Properties predicted by machine learning:

With ML-r2SCAN+U, with HSE06's ε∞, we obtain for tetragonal Cu1 O6 Sr2 U1 (I4/m) a static dielectric constant of 16.6.
With ML-r2SCAN and r2SCAN+rVV10, we obtain for monoclinic O5 S2 (P2_1/c) a static dielectric constant of 5.13.
With ML-r2SCAN+U and HSE06, we obtain for Hf4Sn2Ge3O18 (C2/c) a static dielectric constant of 15.1.
With ML-r2SCAN and r2SCAN+rVV10, we obtain for rhombohedral I4 O1 Rb6 (R-3c) a static dielectric constant of 5.91.
Calculations on Sr4CuZnW2O12 (P4/m) with ML-r2SCAN and HSE06 yield a static dielectric constant of 28.6.
Calculations on monoclinic Cl1 Li1 O3 Se1 (C2/m) with ML-r2SCANh yield a static dielectric constant of 4.96.
With ML-r2SCAN and PBEsol+U, we obtain for cubic B1 Lu7 Mn4 S16 (Fd-3m) a static dielectric constant of 13.1.
Calculations on CuInSn2SiN4 (P-1) with ML-r2SCAN and r2SCAN+rVV10 yield a static dielectric constant of 16.2.
With ML-r2SCAN and HSE06, we obtain for tetragonal Br2 Mn2 O1 Pb2 Se2 (I4/mmm) a static dielectric constant of 46.6.
With ML-r2SCAN meta-GGA, we obtain for orthorhombic Ca2 O5 Y2 (Pbam) a static dielectric constant of 15.7.
With ML-r2SCAN meta-GGA, we obtain for NaF (P63/mmc) a static dielectric constant of 5.12.
Calculations on MnMoF6 (R-3) with ML-r2SCAN+U and HSE06 yield a static dielectric constant of 6.34.
With ML-r2SCAN meta-GGA, we obtain for Li2TiN2 (P-3m1) a static dielectric constant of 107.
With ML-r2SCAN and r2SCAN+rVV10, we obtain for cubic Bi3 S6 Sc1 (I-43d) a static dielectric constant of 52.1.
Calculations on orthorhombic Ni2 O7 V2 (Fdd2) with ML-PBEsol+U yield a static dielectric constant of 10.6.
With ML-r2SCAN and r2SCAN+rVV10, we obtain for Tl5Fe10Cu3Ag2Se10S10 (P2) a static dielectric constant of 17.3.
Calculations on Ga4Bi4W3SeO24 (P-1) with ML-r2SCAN meta-GGA yield a static dielectric constant of 32.8.
Calculations on monoclinic B2 Cd2 O5 (P2_1/c) with ML-r2SCAN meta-GGA yield a static dielectric constant of 9.0.
Calculations on CsRb2YNb2O8 (P-3m1) with ML-r2SCAN meta-GGA yield a static dielectric constant of 10.4.
With ML-r2SCAN+U, with HSE06's ε∞, we obtain for AlWO2(OH)2 (P21) a static dielectric constant of 10.5.
With ML-r2SCAN meta-GGA, we obtain for Li6O2(O2) (C2/m) a static dielectric constant of 9.0.
With ML-r2SCAN meta-GGA, we obtain for monoclinic Be1 O5 Ra1 Y2 (P2_1/c) a static dielectric constant of 19.1.
With ML-r2SCAN and r2SCAN+rVV10, we obtain for rhombohedral Ca1 Sr1 Te2 (R-3m) a static dielectric constant of 10.7.
With ML-r2SCAN and HSE06, we obtain for NiSr2V2O8 (P21/c) a static dielectric constant of 11.0.